Estimated by a model fitted to DFT

With ML-predicted r2SCAN+rVV10, we obtain for orthorhombic ScSi(010) on tetragonal CoPt(101) a work of separation of 3.04 J/m².
With ML-predicted r2SCAN+rVV10, we obtain for cubic Li₂Te(111) on hexagonal ZnS(0001)A a work of separation of 0.38 J/m².
With ML-predicted r2SCAN+rVV10, we obtain for Tl(0001) in contact with CaWO₄(001) (scheelite type) (remark: this method failed a lab check: a work of adhesion's change between two substrates) a work of separation of 0.36 J/m².
With ML-predicted r2SCAN+rVV10, we obtain for cubic Si(100) on tetragonal AlGaAs₂(112) [zincblende (110)] a work of separation of 1.57 J/m².